Values estimated by a neural network for real and hypothetical materials (not simulated directly)

We ran ML-r²SCAN on AgPd5Ti4 (No. 123) and found that its maximum plasma frequency is 4.41 eV.
When C2SSc4Te (No. 187) is calculated with ML-r²SCAN, the maximum plasma frequency is 3.10 eV.
When PrIr2B2 (Fddd) is calculated with ML-r²SCAN, the maximum plasma frequency is 4.77 eV.
We ran ML-r²SCAN on BaSrCuSi (Amm2) and found that its maximum plasma frequency is 3.22 eV.
We ran ML-r²SCAN on As2Pd7Sn (No. 139) and found that its maximum plasma frequency is 4.71 eV.
When PtRhAl2 (P4/mmm) is calculated with ML-r²SCAN, the maximum plasma frequency is 7.14 eV.
We ran ML-r²SCAN on Ca2Ga3MgZn4 (No. 115) and found that its maximum plasma frequency is 5.98 eV.
We ran ML-r²SCAN on Mg8Sc3 (No. 166) and found that its maximum plasma frequency is 3.56 eV.
We ran ML-r²SCAN on Pd8SnBi2 (C2/m) and found that its maximum plasma frequency is 4.87 eV.
We ran ML-r²SCAN on Ni2MnGa (P4/mmm) and found that its maximum plasma frequency is 6.30 eV.
We ran ML-r²SCAN on Fe8V (No. 139) and found that its maximum plasma frequency is 4.99 eV.
When C3NbTi5 (No. 166) is calculated with ML-r²SCAN, the maximum plasma frequency is 3.35 eV.
We ran ML-r²SCAN on CrMn4Sn5 (No. 123) and found that its maximum plasma frequency is 4.73 eV.
When Mn4Ni3Rh (No. 139) is calculated with ML-r²SCAN, the maximum plasma frequency is 4.93 eV.
We ran ML-r²SCAN on Cu6F12Hf (No. 148) and found that its maximum plasma frequency is 0.62 eV.
When Sr3VFe2S9 (P-3m1) is calculated with ML-r²SCAN+U, the maximum plasma frequency is 1.76 eV.
When Ge2Mn2NSr (No. 123) is calculated with ML-r²SCAN, the maximum plasma frequency is 3.12 eV.
We ran ML-r²SCAN on Ru2Si2Tm (No. 139) and found that its maximum plasma frequency is 5.60 eV.
When Ga3Ni6Sb2Sc3 (No. 156) is calculated with ML-r²SCAN, the maximum plasma frequency is 3.51 eV.
When Sr5Ge2Sb4O2 (C2/m) is calculated with ML-r²SCAN+rVV10, the maximum plasma frequency is 2.06 eV.
When Ca17Si3Ag6Ir6 (P-62c) is calculated with ML-r²SCAN, the maximum plasma frequency is 2.27 eV.
We ran ML-r²SCAN on InRu2Sr3 (No. 123) and found that its maximum plasma frequency is 4.84 eV.
When Ca3MgIn2 (P4/mmm) is calculated with ML-r²SCAN, the maximum plasma frequency is 5.47 eV.
We ran ML-r²SCAN on AgRh4Zn5 (No. 123) and found that its maximum plasma frequency is 6.28 eV.
When Ag9Ba9Pt7SbTl (No. 63) is calculated with ML-r²SCAN+rVV10, the maximum plasma frequency is 2.62 eV.
We ran ML-r²SCAN+rVV10 on Y2Zr6Si3Te16S2 (Pmc21) and found that its maximum plasma frequency is 2.37 eV.
We ran ML-r²SCAN on Fe2PdRh9 (No. 123) and found that its maximum plasma frequency is 4.88 eV.
We ran ML-r²SCAN+rVV10 on KLi2Te8Y4 (No. 119) and found that its maximum plasma frequency is 2.43 eV.
When Cu2NbSi (No. 194) is calculated with ML-r²SCAN, the maximum plasma frequency is 3.57 eV.
When CaFeIn2 (No. 63) is calculated with ML-r²SCAN, the maximum plasma frequency is 4.16 eV.
We ran ML-r²SCAN on Cu2S8Ta2Y6Zr (No. 2) and found that its maximum plasma frequency is 2.57 eV.
We ran ML-r²SCAN+rVV10 on Bi2Ga2La5 (No. 64) and found that its maximum plasma frequency is 1.23 eV.